Estimates, from a fitted model

Columns: ML-estimated cell parameter a [angstroms]; ML-estimated bulk modulus [GPa]; ML-estimated melting temperature [K]
tetragonal CaRh4Si4 (P42/n) | 7.99, 167, 1787
GdCu6Ge6 (P6/mmm) | 6.44, 111, 1129
cubic La3Co4Sb10.78In2.22 (Pm-3n) | 8.39, 84, 1294
tetragonal Ca17Y16Zn8Pt4O57 (I4/m) | 11.03, 140, 1955
MnOS6Y4 (P63mc) | 8.71, 83, 1740
hexagonal Dy2Mn3Na9P7 (P-6) | 8.86, 40.8, 1209
tetragonal Co2CuAl (P4/mmm) | 3.781, 158, 1404
tetragonal TbSbPO (P4/nmm) | 3.929, 72, 1485
trigonal Al2.9185Ga0.01Ni2.0495Fe0.022 (P-3m1) | 4.344, 138, 1594
rhombohedral SmMo6S8 (R-3) | 9.22, 98, 1679
tetragonal Ge(SnO2)2 (P42/mbc) | 9.75, 43.3, 1060
tetragonal BaFeGeF (P4/nmm) | 4.222, 61, 1330
trigonal Ca3Ni2As4Cu2 (P-3m1) | 4.112, 71, 1313
hexagonal V3Nd9Ge (P63/mmc) | 9.18, 46.8, 1193
tetragonal YCu2Nd2Se2O4 (I4/mmm) | 3.956, 93, 1781
hexagonal HoNa2 (P63/mmc) | 6.092, 13.8, 648